Hi all, just a reminder that the ML-estimated thermal conductivity κ of CaNaP is 3.7 W m⁻¹ K⁻¹.
We note that ErCu₃.₈Ga₈.₂ has an ML-estimated heat conductivity of 22.9 W/(m K).